Estimated by a model fitted to DFT

cubic TaN (100) deposited on cubic LuPd (100) was studied in ML-r²SCAN+rVV10, where its ideal work of separation equals 2.8 J/m2.
Within ML-r²SCAN+rVV10, fcc Au (100) deposited on tetragonal LaCuOSe (101) (remark: this method failed a lab check: work of separation) is found to have an ideal work of separation of 1.05 J/m2.